# Predictions of a model fitted to DFT for possibly hypothetical materials

Formula, Method, Work of adhesion W_adh for rigid separation [J/m^2]
RhTe2–SnO monolayer interface, ML-r2SCAN+rVV10, 0.3
NbN (100)–MoSSe monolayer (Se side down) interface, ML-r2SCAN+rVV10, 0.9
monolayer α-In2Se3 (tetrahedral In down) on Fe(110), ML-r2SCAN+rVV10, 3.8
TaC (100)–BiOBr monolayer interface, ML-r2SCAN+rVV10, 0.5
CoSi2 (111)–BiOCl monolayer interface, ML-r2SCAN+rVV10, 0.3
AuIn2 (111)–WS2 monolayer interface, ML-r2SCAN+rVV10, 0.4
monolayer ZrS3 on Ta2Se, ML-r2SCAN+rVV10, 0.4
Ta2Se–phosphorene monolayer interface, ML-r2SCAN+rVV10, 0.4
CoSi2 (110)–PtS2 monolayer interface, ML-r2SCAN+rVV10, 1.1
Os (10-10)–α-In2Se3 monolayer (octahedral In down) interface, ML-r2SCAN+rVV10, 3.9
monolayer Bi2Te3 on Sn(100), ML-r2SCAN+rVV10, 0.4
TaN (110)–Sb2Te3 monolayer interface, ML-r2SCAN+rVV10, 3.0